Surrogate-model predictions

According to surrogate r2SCAN+rVV10, the cubic ZrIr3 (100)/orthorhombic MoP2 (010) interface has a work of separation of 3.82 J/m².
At the surrogate r2SCAN+rVV10 level, P6/mmm HfB2(10-11) on Fm-3m YH2(110) shows a work of separation of 2 J/m².
According to surrogate r2SCAN+rVV10, the hexagonal NbGe2 (0001)/cubic Ti3AlC (100) interface has a work of separation of 3.68 J/m².
At the surrogate r2SCAN+rVV10 level, the tetragonal MnPt (101)/orthorhombic GdScO3 (110) interface (remark: this method failed a lab check: work of separation) shows a work of separation of 1.49 J/m².
According to surrogate r2SCAN+rVV10, I4/mmm Sr2ZnN2(110) on I4/mmm Sr3Ti2O7(001) has a work of separation of 0.73 J/m².
According to surrogate r2SCAN+rVV10, the hexagonal NbSe2 (0001)/cubic ZrW2 (111) interface has a work of separation of 2.74 J/m².
At the surrogate r2SCAN+rVV10 level, I4/mmm Pt2Si(100) on Fd-3m TiW(111) [bcc (111)] shows a work of separation of 5.03 J/m².
According to surrogate r2SCAN+rVV10, the tetragonal Sn (100)/monoclinic Cu6Sn5 (110) interface has a work of separation of 1.37 J/m².